Estimates for ideal, clean interfaces

At the estimated r²SCAN+rVV10 level, cubic ScPt3 (100) on bcc Nb (111) shows an interfacial work of separation of 4.62 J/m^2.

At the estimated r²SCAN+rVV10 level, Rh (001)/Ti-terminated Ti2SC (0001) (211 MAX type) (remark: this method has passed no lab check, and failed one on pairs that react) shows an interfacial work of separation of 6.17 J/m^2.

At the estimated r²SCAN+rVV10 level, cubic PtAl (110) on hexagonal Hf5Si3 (10-10) shows an interfacial work of separation of 4.23 J/m^2.

At the estimated r²SCAN+rVV10 level, I4/mmm MoSi2(101) on P6/mmm TaB2(10-11) shows an interfacial work of separation of 3.74 J/m^2.

At the estimated r²SCAN+rVV10 level, Ru (0001)/MoN (10−11) (δ-MoN type) (remark: this method has passed no lab check, and failed one on pairs that react) shows an interfacial work of separation of 4.05 J/m^2.

According to estimated r²SCAN+rVV10, Im-3m Li(100) on Fddd TiGe2(111) has an interfacial work of separation of 1.82 J/m^2.

At the estimated r²SCAN+rVV10 level, cubic ThN (100) on pyrite-type CuS2 (100) shows an interfacial work of separation of 2.93 J/m^2.

According to estimated r²SCAN+rVV10, cubic BaS (100) on trigonal Tm2O2S (0001) has an interfacial work of separation of 0.54 J/m^2.

At the estimated r²SCAN+rVV10 level, monoclinic CuAl (11-2) on monoclinic Sr2Ru3O10 (100) shows an interfacial work of separation of 2.95 J/m^2.

According to estimated r²SCAN+rVV10, Pnma ZrGe(010) on Cmcm TiSi2(001) has an interfacial work of separation of 2.5 J/m^2.

According to estimated r²SCAN+rVV10, NiAl (110)/C (110) (diamond structure) (remark: this method failed its lab check) has an interfacial work of separation of 3.75 J/m^2.

According to estimated r²SCAN+rVV10, orthorhombic ScGe (001) on tetragonal TiGa3 (001) has an interfacial work of separation of 2.25 J/m^2.

According to estimated r²SCAN+rVV10, bcc W (110) on cubic K2SiF6 (110) (remark: this method failed a lab check: work of separation) has an interfacial work of separation of 0.45 J/m^2.

At the estimated r²SCAN+rVV10 level, Ce (001)/Nb2C (01−11) (anti-CdI2 type) (remark: this method has passed no lab check, and failed one on pairs that react) shows an interfacial work of separation of 3 J/m^2.

At the estimated r²SCAN+rVV10 level, hexagonal Ru (10-10) on cubic ScPd3 (100) shows an interfacial work of separation of 4.44 J/m^2.

At the estimated r²SCAN+rVV10 level, R-3c Zr3O(0001) on Fm-3m Co2MnAl(100) shows an interfacial work of separation of 4.39 J/m^2.